## PaCuKTe$_{3}$ (space group Cmcm, No. 63)
ML-r2SCAN+rVV10 and PBEsol+U results
static relative permittivity: 13.9

## GaAs$_{0.9375}$Sb$_{0.0625}$–Si$_{0.3125}$Ge$_{0.6875}$ heterointerface, strained to Ge (110)
ML-HSE06 + SOC results
remark: this method failed a lab check
valence band lineup (GaAs$_{0.9375}$Sb$_{0.0625}$ measured from Si$_{0.3125}$Ge$_{0.6875}$): -0.25 eV

## trigonal Ag$_{2}$F (10-10) on rhombohedral NaNO$_{3}$ (11-20)
ML-r2SCAN+rVV10 with HSE06 band edges results
remark: this method failed a lab check
n-SBH: 1.57 eV

## SnCu$_{8}$S$_{6}$(010) surface (space group Pna2$_{1}$, No. 33)
ML-DFT (r2SCAN) results
surface formation energy: 0.29 J/m2

## 90GeO$_{2}$-10SiO$_{2}$ glass (mol%)
ML-DFT (r2SCAN) results
remark: a learned potential made the glass
static dielectric constant ε$_{0}$: 5.39

## Cr (space group Im-3m), dilute Au solute
ML-DFT (r2SCAN) results
solution energy relative to the elemental solute: 1.01 eV

## monolayer GaS on Cr(100)
ML-r2SCAN+rVV10 results
energy per unit area to separate the interface into unrelaxed slabs: 4.68 J/m2

## 56.2Al$_{2}$O$_{3}$-21.9SrO-21.9SiO$_{2}$ glass (mol%)
ML-r2SCAN+rVV10 results
remark: a learned potential made the glass
density (d): 3.18 g/cc